Surrogate-model predictions

Task: estimate the ML-predicted r2SCAN+rVV10 result for cubic Mo3Si (100) deposited on orthorhombic MgGeN2 (100) (remark: this method failed a lab check: work of separation).
Answer: interfacial work of separation 2.4 J/m^2

Task: estimate the ML-predicted r2SCAN+rVV10 result for trigonal Ta2C (01-11) deposited on orthorhombic BaGeO3 (001) (remark: this method failed a lab check: work of separation).
Answer: interfacial work of separation 1.3 J/m^2

Task: estimate the ML-predicted r2SCAN+rVV10 result for MAX-phase Ti2AlN (10-10) deposited on tetragonal Ba2ZrO4 (110) (remark: this method failed a lab check: work of separation).
Answer: interfacial work of separation 1 J/m^2

Q: What does ML-predicted r2SCAN+rVV10 give for tetragonal PdHg (101) deposited on hexagonal NbB2 (10-11)?
A: The interfacial work of separation is 2.2 J/m^2.